Machine-learned estimates follow: all values approximate what the named method would give, and none is a calculation or measurement. Some random noise has been added.

Checked the ML-HSE06 pairwise binding energy for Ge containing Ni at an interstitial site and an interstitial Li atom as nearest neighbours (remark: all defects neutral) and got 0.7 eV.
When an interstitial Zn atom next to the F interstitial in silicon is treated with ML-HSE06, the pair stabilization energy (energy saved by combining two neutral defects into a neutral complex) is about 0.34 eV.
According to ML-HSE06, the neutral-state binding energy for a defect pair in SiGe, ordered as zinc blende (the real alloy is random) with the Nb_i defect next to the Zr_Si substitutional defect equals 1.36 eV.
Evaluating the interstitial trapping energy (energy before capture minus energy after, neutral charge states throughout) for a complex of one vacancy and one Sb on adjoining lattice sites in Ge after capturing interstitial Ag with ML-HSE06 gives about 3.1 eV.
The value we adopt for the ML-HSE06 binding energy (drop in energy from two distant neutral defects to one neutral pair) of SiGe (F-43m) with the B_Ge substitutional defect sitting right next to the Al_i defect is about 1.3 eV.
ML-HSE06 puts the pair dissociation energy (energy needed to split the neutral pair into isolated neutral defects) for the first-neighbour pair formed by substitutional As on the Ge site and substitutional Sr in Ge at about 1.5 eV.
Density functional theory with ML-HSE06 puts the neutral-state binding energy for Ag occupying one Ge site adjacent to B substituting for Ge in germanium at 0.1 eV.
For Hf at a site normally held by Si and a single Ni interstitial on neighbouring sites in SiGe, the ML-HSE06 neutral binding energy (referenced to the two isolated neutral defects, positive if pairing is favoured) is 0.4 eV.
The ML-HSE06 number for the pairwise binding energy of Li on the Si sublattice and the S_i defect on neighbouring sites in SiGe (remark: all defects neutral) is about 2.4 eV.
For the defect-defect binding energy for Hf at a site normally held by Ge with Se at a site normally held by Ge as its nearest neighbour in Ge (remark: all defects neutral), the ML-HSE06 value is 1.8 eV.
Our ML-HSE06 estimate of the total binding energy (fully separated minus clustered, neutral charge states throughout) for a vacant site bordered by two B and one Bi in substitutional positions in Ge (Fd-3m) is 1.9 eV.
